# Approximate values from a learned model for real and hypothetical materials (not first-principles results)

compound; symmetry; theory; lightness in the CIE L*a*b* color space
PdRh6SiAs3; P-6m2; ML-r2SCAN meta-GGA; 77
Sc3Pd2Au intermetallic; P4/mmm; ML-r2SCAN meta-GGA; 69
Ca4La2Sb9P4Pt8S3; Cmm2; ML-r2SCAN meta-GGA; 72
V7Hf2Pd2 intermetallic; Imm2; ML-r2SCAN meta-GGA; 81
La5Sb4Pt2Au4; R-3m; ML-r2SCAN meta-GGA; 74
Zr6Pd2Ag intermetallic; I4/mmm; ML-r2SCAN meta-GGA; 82
BaY3N4; P63/mmc; ML-r2SCAN meta-GGA; 47
Mg2Fe5Co3Si2; P63/mmc; ML-r2SCAN meta-GGA; 80